Estimates, from a fitted model

# ML-estimated lattice thermal conductivity [W/(m K)]; ML-estimated linear thermal expansion coefficient [10⁻⁶/K]
Co$_{1.92}$Ni$_{0.08}$B: 9, 11.4
Ru$_2$AsGe: 4.4, 10.2
YbCd2As2: 2.4, 14.1
LuNi0.82Co0.18Sb: 3.8, 11.1
Te0.8366S0.0534Fe4Sb12.02: 1.6, 12.8
OsPtP$_6$: 20, 5.8
In$_4$S$_{0.03}$Se$_{2.97}$: 0.78, 16.4
Cu$_3$Sb$_4$Ir$_3$: 2.3, 11.3
Cu$_2$Te$_2$As: 1.7, 13.9
AgTe$_2$GaCdS: 0.9, 7.2
Al$_2$Ga$_8$SbN$_9$: 40, 4.6
Ba$_9$Ca$_3$Al$_6$Ga$_2$P$_{16}$: 1.4, 11.6
Mg$_3$Bi$_{1.99}$Se$_{0.01}$: 0.77, 22.0
Ba0.92Ir0.02Fe3.98Sb12.04 (Im-3): 1.9, 13.5
GeSbAs$_3$: 2.0, 12.1
CoSi0.98Ge0.02: 9, 10.4
CoSeTa: 5.2, 10.9
In0.86Fe0.14Sb: 2.0, 12.7
Cu$_{0.01}$In$_{1.96}$Cr$_{0.04}$Te$_3$ (R$\bar{3}$m, #166): 0.72, 14.0
CeZn$_2$As$_2$: 3.3, 14.4
GeBi$_3$NdTe$_7$: 0.51, 16.2
Si$_3$NiAu: 7.4, 11.0
TbAsSe: 4.0, 12.9
Ca$_5$In$_2$P$_6$: 2.3, 13.4
CoPdRu$_2$: 11, 10.0
BeSnAs$_2$: 17, 6.4
CoSi$_{0.95}$Ge$_{0.05}$: 7.8, 10.6
Sn$_{0.216}$Ge$_{1.955}$Sb$_{1.865}$Te$_{4.748}$Pb$_{0.216}$: 0.52, 17.3
Gd$_2$Zn$_3$Cu$_9$P$_7$: 1.9, 14.4
GdZn$_3$N$_3$: 5.6, 10.0
S$_{0.8}$Ni$_{0.2}$As: 3.3, 17.5
GeSb$_2$S$_4$: 0.9, 16.8